Neural-network predictions.

According to ML-r2SCAN, Ba2In4GaAu3 (space group P-3m1) has a Drude plasma frequency of 4.31 eV.

According to ML-r2SCAN, Nb3W3Ga2 (space group R32) has a Drude plasma frequency of 3.32 eV.